Estimates for ideal, clean interfaces

1. orthorhombic LaScO$_{3}$ (100)/orthorhombic Ag$_{2}$SO$_{4}$ (011): estimated r²SCAN+rVV10 work of separation W$_{sep}$ 1.42 J/m²
2. Co (0001) in contact with Ta-ended tungsten carbide-type TaN (10−12): estimated r²SCAN+rVV10 (remark: this method has passed no lab check, and failed one on pairs that react) work of separation W$_{sep}$ 4.28 J/m²
3. cubic MgAg (110)/tetragonal ZnSnSb$_{2}$ (110): estimated r²SCAN+rVV10 (remark: this method failed a lab check: work of separation) work of separation W$_{sep}$ 1.23 J/m²
4. tetragonal CuGaSe$_{2}$ (110)/hexagonal YSF (10-10): estimated r²SCAN+rVV10 work of separation W$_{sep}$ 0.64 J/m²
5. orthorhombic YGe$_{3}$ (010)/tetragonal AgLaOS (001): estimated r²SCAN+rVV10 (remark: this method failed a lab check: work of separation) work of separation W$_{sep}$ 2.26 J/m²
6. orthorhombic Cu$_{3}$AsS$_{4}$ (110)/rhombohedral CuAlO$_{2}$ (01-12): estimated r²SCAN+rVV10 work of separation W$_{sep}$ 0.42 J/m²
7. P63/mmc Sr(0001) on P63/mmc BaAgP(11-20): estimated r²SCAN+rVV10 (remark: this method failed a lab check: work of separation) work of separation W$_{sep}$ 1.24 J/m²
8. cubic Cs (110)/orthorhombic GdAlO$_{3}$ (100): estimated r²SCAN+rVV10 (remark: this method failed a lab check: work of separation) work of separation W$_{sep}$ 0.61 J/m²
9. CuZn(110) on Ta2O5(100) (B-type pentoxide structure): estimated r²SCAN+rVV10 (remark: this method failed a lab check: a work of adhesion's change between two substrates) work of separation W$_{sep}$ 0.75 J/m²
10. rhombohedral PtCoO$_{2}$ (01-12)/cubic ThTe (110): estimated r²SCAN+rVV10 work of separation W$_{sep}$ 2.92 J/m²
11. hexagonal MoC (11-20)/cubic SrPd$_{2}$ (100): estimated r²SCAN+rVV10 work of separation W$_{sep}$ 2.66 J/m²
12. tetragonal WSi$_{2}$ (110)/orthorhombic La$_{3}$TaO$_{7}$ (110): estimated r²SCAN+rVV10 (remark: this method failed a lab check: work of separation) work of separation W$_{sep}$ 1.44 J/m²